Estimates for ideal, clean interfaces

| formula | method | remark | W_sep [J/m²] |
|---|---|---|---|
| Bi2MgO6 (100)/ErAuSn (110) junction | estimated r2SCAN+rVV10 | - | 4.13 |
| Pm-3m LaCd(100) on I4/mcm TiSb2(101) | estimated r2SCAN+rVV10 | - | 2.22 |
| ScAs (100)/Ag3PO4 (100) junction | estimated r2SCAN+rVV10 | this method failed a lab check: work of separation | 1.61 |
| Mg (10-10)/PrCd (111) junction | estimated r2SCAN+rVV10 | - | 1.53 |
| I41md TaP(101) on I-42d AgInTe2(110) | estimated r2SCAN+rVV10 | this method failed a lab check: work of separation | 1.68 |
| Ti (10-10)/TiB (101) junction | estimated r2SCAN+rVV10 | - | 5.37 |
| SiO2 (100) [P4_32_12]/Ge2Sb2Te5 (0001) junction | estimated r2SCAN+rVV10 | - | 0.71 |
| Pd(001) on SnO(001) (litharge structure) | estimated r2SCAN+rVV10 | this method failed a lab check: a work of adhesion's change between two substrates | 2.28 |
| HfB12 (110)/Cu (110) junction | estimated r2SCAN+rVV10 | - | 4.29 |
| Pm-3m SrTl(111) on P63/mmc Cr2AlC(0001) | estimated r2SCAN+rVV10 | - | 2.39 |
| Al (110)/ZnSiAs2 (110) junction | estimated r2SCAN+rVV10 | this method failed a lab check: work of separation | 1.19 |
| NbSi2 (0001)/Ni3Si (110) junction | estimated r2SCAN+rVV10 | - | 4.93 |
| Hf3Te2 (001)/Au (111) junction | estimated r2SCAN+rVV10 | - | 0.79 |
| Pm-3m SrMg(100) on P4mm BaTiO3(100) | estimated r2SCAN+rVV10 | this method failed a lab check: work of separation | 2.77 |
| Zr5Ge3 (10-10)/SrBi2Ta2O9 (100) junction | estimated r2SCAN+rVV10 | this method failed a lab check: work of separation | 3.83 |
| BaPdS2 (010)/SrGa2Te4 (010) junction | estimated r2SCAN+rVV10 | - | 0.71 |